CdCuSeI (Pna21)
functional: ML-r2SCAN
electronic permittivity by r2SCAN: 6.78

V2Sc2O7 (Fd-3m)
functional: ML-HSE06
electronic permittivity: 5.85

Cu4Al6ZrS13 (C2)
functional: ML-HSE06
electronic permittivity: 5.48

Sn2Al2Sr2O9 (P-1)
functional: ML-r2SCAN
electronic permittivity: 3.19

BaSr4O5 (I4/m)
functional: ML-HSE06
electronic permittivity: 3.43

ordered Cs1.5Rb1.5PaF8 (F-43m)
functional: ML-r2SCAN
electronic permittivity: 2.14

Cs2KGaP2 (Ibam)
functional: ML-r2SCAN+rVV10 and HSE06
electronic permittivity: 5.79

Mg2Cu2Ba2S5 (R3m)
functional: ML-r2SCAN
electronic permittivity by r2SCAN: 5.64

Mg2MnGe2Mo8Se19 (P-1)
functional: ML-r2SCAN
electronic permittivity by r2SCAN: 13.0

MnBa2O3 (C2/c)
functional: ML-r2SCAN
electronic permittivity by r2SCAN: 4.33

C3H7NO (P-1)
functional: ML-HSE06
electronic permittivity: 2.40

ordered BeTe0.8S0.2 (P3m1)
functional: ML-r2SCAN
electronic permittivity by r2SCAN: 6.41

Ga5As3S3 (Pmm2)
functional: ML-r2SCAN
electronic permittivity: 7.84

Be5Si2Sn3P7N3 (C2)
functional: ML-r2SCAN
electronic permittivity: 8.7

RbCaI3 (Pnma)
functional: ML-HSE06
electronic permittivity: 3.23

MnBi(SeO3)2Cl (Cmc21)
functional: ML-r2SCAN
electronic permittivity: 4.04

CAs (P42/mnm)
functional: ML-HSE06
electronic permittivity: 6.53

Zn3BaO4 (Ama2)
functional: ML-r2SCAN and r2SCAN+rVV10
electronic permittivity: 4.08

Hf3Si2GeO12 (P3m1)
functional: ML-r2SCANh
electronic permittivity: 3.67

VSrTeO6 (P-31c)
functional: ML-HSE06
electronic permittivity: 3.62

cesium hexachlorostannate (Cs2SnCl6) (Fm-3m)
functional: ML-r2SCAN and r2SCAN+rVV10
electronic permittivity: 2.82

AlAg2SbTe4 (I-4)
functional: ML-r2SCAN+rVV10 and PBEsol+U
electronic permittivity: 13.1

BiMnCoO6 (P-31c)
functional: ML-r2SCAN+U and PBEsol+U
electronic permittivity: 11.7

Sr2PO3N (Pnma)
functional: ML-HSE06
electronic permittivity: 3.25

Fe2InY3As6O24 (I-4m2)
functional: ML-HSE06
electronic permittivity: 3.54

LaAc7O12 (I212121)
functional: ML-r2SCAN and HSE06
electronic permittivity: 3.67

MoTaSr2O6 (I4/m)
functional: ML-r2SCAN
electronic permittivity: 5.65

Al5As2PSe3 (Pmm2)
functional: ML-HSEsol
electronic permittivity: 6.51

GaZn2O3 (Cm)
functional: ML-PBEsol+U
electronic permittivity: 4.83

Ca4Bi2SbAsSe6S6 (Cmc21)
functional: ML-HSE06, on the structure from r2SCAN
electronic permittivity in HSE06: 7.58

magnesium orthosilicate (Mg2SiO4) (I-42d)
functional: ML-HSE06
electronic permittivity: 2.47

Al6O3(PO4)4 (P-62m)
functional: ML-r2SCANh
electronic permittivity: 2.41